Machine-learning estimates for possibly hypothetical materials (not first-principles results)

formula & space group & theory & average speed of sound [km/s] \\
\hline
tetragonal titanium oxide Ti3O2 & P4/mbm, tetragonal & ML-r²SCAN & 5.34 \\
orthorhombic Cu-Nb-V compound CuNbV & Imma, orthorhombic & ML-r²SCAN & 3.31 \\